Ga2S3 (Cc), F on S's site / an ML model of the study of a defect (r2SCAN, against HSE06's band edges, with one trapped carrier's self-interaction removed) (remark: further charges may be stable) / E_f(defect) at EF = (EV + EC)/2 for the most favorable chemical potentials: 0.9 eV
MnCO3 (Pnma, #62), nitrogen on the oxygen site, Δμ at the growth limit of lowest defect ΔHf / ML-r2SCAN with HSE06 band edges (remark: further charges may be stable) / midgap formation energy: 2.4 eV
Zn2P2O7 (C2/m), Be on O's site, in the growth that favours it most / ML-r2SCAN with HSE06 band edges (remark: further charges may be stable) / midgap formation energy: 3.0 eV
Ga2BaGe2O8 (P21/c, #14), lanthanum on the barium site, Δμ at the growth limit of lowest defect ΔHf / ML-r2SCAN with HSE06 band edges (remark: further charges may be stable) / midgap formation energy: -0.5 eV